Output of a DFT surrogate for materials that may not exist (not first-principles results).

ML-r2SCAN+U gives monoclinic BiGa₂(PO₄)₃ [C2] (at 300 K) a median τ of heat-carrying phonons of 3.44 ps.
ML-r2SCAN+rVV10 predicts that orthorhombic C₁₀H₇N₃S₂ [Pbcm] (at 300 K) has a median τ of heat-carrying phonons of 4.7 ps.